Neural-network predictions for materials that may not exist (not simulated directly)

Calculations on Y6Se5Te (space group C2/m) with ML-r2SCAN meta-GGA yield a ΔHf of -2.0 eV/atom.

Calculations on tetragonal W2MoB2 (201) (space group P4/mbm) with ML-BEEF-vdW, on RPBE's structures yield an energy of adsorption Ead of hydrogen at the BEEF-vdW level of -0.6 eV.